Estimated by a model fitted to DFT

Task: estimate the ML-estimated r2SCAN+rVV10 result for Fm-3m Pt(110) on P4/mbm V3B2(100).
Answer: work of separation 6.24 J/m²